Surrogate-model predictions

At the ML-predicted HSE06 level, Si-vacancy-assisted migration of Si-site Au in 4H-SiC (singly negative) shows a migration barrier of 4.66 eV.